Properties predicted by machine learning for materials that may not exist (not first-principles results)

When a platinum interstitial defect in GaSr2SiP (P21/m) (in the growth regime where the defect forms most readily) is calculated with ML-r2SCAN+rVV10 with HSE06 band edges (remark: further charges may be stable), the formation energy with Fermi level in mid gap is 1.90 eV.